Neither calculated nor measured, every value below is a machine-learned model's estimate of what the named method would find. Some random noise has been added.

For a system consisting of a vacancy decorated with one Zn on adjacent substitutional sites in Si (Fd-3m) with the Nb_i defect attached (remark: all defects neutral), the surrogate HSE06 interstitial trapping energy is 2.5 eV.
For the defect binding energy (pair and separate parts all uncharged, positive means bound) of the first-neighbour pair formed by one H atom in place of a host Te atom and a single Ga atom replacing Zn in zinc-blende ZnTe, surrogate HSE06 yields 1.4 eV.
Method: surrogate HSE06; property: pairwise binding energy; structure: substitutional vanadium on the Si site adjacent to one In atom in place of a host Si atom in silicon (remark: all defects neutral); value: 1.5 eV.
For substitutional Se on the Si site sitting between the HfSi film and the SiGe(110) surface (remark: an idealized interface), surrogate r2SCAN gives the minimum segregation energy (interface minus semiconductor interior, at the most favourable site) as about -2.6 eV.
With surrogate HSE06, the interstitial trapping energy (energy before capture minus energy after, neutral charge states throughout) for Ge (Fd-3m) containing the Nb interstitial attached to the Ga3V complex is 2.71 eV.
According to surrogate r2SCAN, the work of separation for the Ca(111)/TiSi(210) (FeB structure) stack with Si at 4.1 atoms per nm² between the layers (remark: not checked against measurements) equals 1.6 J/m2.
The value we adopt for the surrogate r2SCAN segregation energy (negative when the best interface site is more stable than a site inside the semiconductor) of one Fe atom in an interstitial position at the WSi2 (MoSi2 type)/Ge(001) interface (remark: an idealized interface) is about -3.41 eV.
For the pairing energy (isolated neutral defects minus neutral pair, positive if bound) for quartz-type GeO2 containing a vacancy left by a missing O atom and an extra C atom between lattice sites as nearest neighbours, the surrogate HSE06 value is 2.65 eV.
The short answer is that the surrogate HSE06 neutral binding energy (referenced to the two isolated neutral defects, positive if pairing is favoured) for GeO2 (P42/mnm) containing the Zr_i defect and Cl at an interstitial site as nearest neighbours is 3.0 eV.
[surrogate HSE06] The incremental binding energy (separate cluster and interstitial minus the combined complex, all neutral) for B at an interstitial site held at a vacant site bordered by four B in substitutional positions in germanium is 4.2 eV.
This section concerns a film of Ga(010) on CaTiO3(001) (orthorhombic perovskite structure) with B impurities at 7.3e14 cm⁻² at the interface (remark: this method failed a lab check: a work of adhesion's change between two substrates), whose separation energy per unit area (after relaxation, impurity kept on the side that minimizes the energy) in surrogate r2SCAN+rVV10 is 1.0 J/m2.
With surrogate HSE06, the binding energy (cost of moving the two defects far apart, all species neutral) for a defect pair in bixbyite Sc2O3 with interstitial Ru next to the O monovacancy is 2.6 eV.
At the surrogate HSE06 level, the neutral-pair binding energy (positive when the pair is more stable than its separate neutral parts) for the first-neighbour pair formed by the Ni_i defect and Ni on a host lattice site in C (Fd-3m) is 4.8 eV.
Surrogate r2SCAN+rVV10 relaxed work of separation (cost per unit area of detaching the film, with the impurity on the more favourable face) for a layer of Sn(100) on a substrate of SiO2(111) (α-cristobalite structure) with Zr impurities at 1.2e15 cm⁻² sandwiched between them (remark: this method failed a lab check: a work of adhesion's change between two substrates): 1.8 J/m².
Result for Ta on Si(110) with Ge on a host lattice site at the interface (remark: an idealized interface), surrogate r2SCAN level, interfacial dopant segregation energy: -0.3 eV.
Applied to the amorphous Si0.7Ge0.3O2/Si(001) interface with one H atom in an interstitial position (remark: an idealized interface; a learned potential made the glass), surrogate r2SCAN gives the interface segregation energy (referenced to the dopant inside the semiconductor, negative if the best interface site attracts it) as -2.2 eV.
For a substitutional Zn atom at the interface of Si(110) with an overlayer of Hf2Au (remark: an idealized interface), we find the surrogate r2SCAN interface segregation energy (lowest-energy interface site minus semiconductor bulk site) to be -1.6 eV.
The surrogate r2SCAN functional places the work of separation for a layer of Pd(111) on a substrate of HfO2(210) (polar orthorhombic hafnia structure) with an amount of S equivalent to 1.00 ML sandwiched between them (remark: not checked against measurements) at about 0.16 J/m2.
